According to ML-DFT-HSE06, amorphous Si82Ti18 oxynitride with 14% N (remark: a learned potential made the glass) has a predicted bandgap with tail states of 3.5 eV.
According to ML-DFT-r2SCAN, melt-quenched amorphous La0.8Si0.2O1.09N0.34 (remark: a learned potential made the glass) has a predicted bandgap with tail states of 2.8 eV.
At the ML-DFT-r2SCAN level, a-Si0.94Ti0.06OxNy (N/(N+O) = 0.07) (remark: a learned potential made the glass) shows a predicted bandgap with tail states of 2.9 eV.
At the ML-DFT-r2SCAN level, amorphous Sc57La32Si11 oxide (remark: a learned potential made the glass) shows a predicted bandgap with tail states of 4.1 eV.
According to ML-DFT-HSE06, melt-quenched amorphous Te82Al11Ga7 (remark: a learned potential made the glass) has a predicted Eg (without band tails) of 1.3 eV.
According to ML-DFT-r2SCAN, melt-quenched amorphous La2O3-SiO2-Al2O3 (40 mol% SiO2 and 12.8 mol% Al2O3, balance La2O3) (remark: a learned potential made the glass) has a predicted bandgap with tail states of 4.3 eV.
According to ML-r2SCAN+D3, melt-quenched amorphous S86As14 (remark: a learned potential made the glass) has a predicted Eg (without band tails) of 2.3 eV.
At the ML-DFT-HSE06 level, amorphous Se33Ga15Si6Te46 (remark: a learned potential made the glass) shows a predicted Eg (without band tails) of 1.5 eV.